Note: every value here is a machine-learned estimate of the named method's result; none was calculated or measured. Some random noise has been added.

Modelling the nearest-neighbour pair of one Ni atom in an interstitial position and a single Hf atom replacing C in diamond with ML-predicted HSE06, one finds that the binding energy (separated minus paired, all defects neutral) is 2.12 eV.
With exchange and correlation described by ML-predicted r2SCAN, the segregation energy for HfMo2 on Si(110) with the C interstitial at the interface (remark: an idealized interface) is -2.6 eV.
The ML-predicted HSE06 prediction for the pair binding strength (energy by which the neutral pair lies below its separate neutral constituents) of substitutional Sr with Au at an interstitial site as its nearest neighbour in germanium is 2.01 eV.
The predicted relaxed separation work (lower of the values for leaving the impurity on the film or on the substrate) for the Bi(0001)/La2O3(0001) (A-type sesquioxide structure) boundary decorated with C at 1.29 monolayer coverage (remark: not checked against measurements), using ML-predicted r2SCAN, is 0.1 J/m².
With exchange and correlation described by ML-predicted r2SCAN, the segregation energy per dopant atom for the YB2 (relaxed from COD 1510853)/Si(111) heterointerface hosting the Cl interstitial (remark: an idealized interface) is -3.94 eV.
The neutral binding energy (referenced to the two isolated neutral defects, positive if pairing is favoured) for a substitutional Fe atom in the first coordination shell of Sr on the Ge sublattice in germanium, according to ML-predicted HSE06, is about 1.49 eV.
For reference, the ML-predicted r2SCAN segregation energy per atom (most stable interface position minus a position inside the semiconductor) for N on a host lattice site at the Ge(110) face beneath a layer of Hf (hcp) (remark: an idealized interface) is -4.1 eV.
When the defect in germanium made by adding Al at an interstitial site to the S4V complex is treated with ML-predicted HSE06, the capture energy (drop in energy on adding one neutral interstitial to the neutral cluster) is about 2.65 eV.
Evaluating the best-site segregation energy for the Te-on-Si substitution placed at the Ti2AlC-on-SiGe(001) interface (remark: an idealized interface) with ML-predicted r2SCAN gives -2.75 eV.
Our ML-predicted HSE06 estimate of the binding energy (cost of moving the two defects far apart, all species neutral) for the nearest-neighbour configuration of Te substituting for O and an extra Cl atom between lattice sites in zircon, ZrSiO4 is about 1.7 eV.
Going by ML-predicted r2SCAN, the interface segregation energy (referenced to the dopant inside the semiconductor, negative if the best interface site attracts it) for Se substituting for Si placed at the LaTe-on-SiGe(001) interface (remark: an idealized interface) should be -1.7 eV.
Density functional theory with ML-predicted HSE06 puts the neutral-interstitial binding energy for the Zr interstitial trapped by a vacancy with four Be on neighbouring lattice sites in Si at 2.4 eV.
